Estimates for ideal, clean interfaces

| crystal | theory | remark | interfacial work of separation [J/m2] |
|---|---|---|---|
| film of LaZn5(11-21) on Mo5Si3(100) | ML-predicted r2SCAN+rVV10 | - | 3.4 |
| film of MgWO4(010) on Y2Ge2O7(001) | ML-predicted r2SCAN+rVV10 | - | 1.4 |
| film of Cu2ZnSnS4(100) on Ag2ZnSnS4(001) | ML-predicted r2SCAN+rVV10 | - | 0.5 |
| film of CuMnAs(001) on BeTe(100) | ML-predicted r2SCAN+rVV10 | this method failed a lab check: work of separation | 1.5 |
| film of Si3Ge(110) [diamond structure (100)] on SrTiO3(100) | ML-predicted r2SCAN+rVV10 | - | 1.8 |
| film of NaF(100) on SnO2(110) | ML-predicted r2SCAN+rVV10 | - | 1 |
| C2/m Ga2O3(100) on Pm-3m Mg3NF3(100) | ML-predicted r2SCAN+rVV10 | - | 1.9 |
| Pnma SnS(100) on P63/mmc MgMoN2(10-12) | ML-predicted r2SCAN+rVV10 | - | 0.6 |
| RuAl(110) bonded to LiGaO2(100) | ML-predicted r2SCAN+rVV10 | this method failed a lab check: a work of adhesion's change between two substrates | 1.9 |
| Fm-3m ThSe(100) on Pm-3n Nb3Au(100) | ML-predicted r2SCAN+rVV10 | - | 2.3 |
| film of MoP2(111) on RbLaO2(0001) | ML-predicted r2SCAN+rVV10 | this method failed a lab check: work of separation | 0.4 |
| film of CrO2(110) on SrS(100) | ML-predicted r2SCAN+rVV10 | this method failed a lab check: work of separation | 1 |
| film of RbHoS2(0001) on BiPO4(0001) | ML-predicted r2SCAN+rVV10 | - | 0.4 |
| Sc(0001) on B-ended ScB2(0001) (aluminium diboride structure) | ML-predicted r2SCAN+rVV10 | this method has passed no lab check, and failed one on pairs that react | 7.3 |
| R-3m MoB2(10-14) on Fd-3m MgIn2S4(100) | ML-predicted r2SCAN+rVV10 | this method failed a lab check: work of separation | 1.6 |
| P4/mbm Hf3Ge2(111) on Pm-3m BaMoO3(100) | ML-predicted r2SCAN+rVV10 | - | 2.9 |